Wherever a method is named below, the value is a machine-learned estimate of what it would give, not a calculation or measurement. Some random noise has been added.

[ML-estimated HSE06 hybrid DFT] The pair binding strength (energy by which the neutral pair lies below its separate neutral constituents) for tungsten disulfide monolayer containing cadmium occupying one W site and the H_S substitutional defect as nearest neighbours is 1.5 eV.
With ML-estimated r2SCAN meta-GGA, the segregation energy (energy change on moving the dopant from inside the semiconductor to its most stable interface site) for nitrogen substituting for Ge at the interface of germanium(110) with an overlayer of rhenium (remark: an idealized interface) is about -2.8 eV.
The ML-estimated HSE06 hybrid DFT number for the incremental binding energy (separate cluster and interstitial minus the combined complex, all neutral) of the manganese interstitial bound to a single GaV defect in α-germanium is 3.4 eV.
Note that the ML-estimated r2SCAN+rVV10 relaxed film-substrate work of separation for antimony(0001) in contact with B-ended hafnium diboride (0001) across an interface containing 12.7 atoms of hydrogen per square nanometre (remark: this method has passed no lab check, and failed one on pairs that react) is about 0.38 J/m^2.
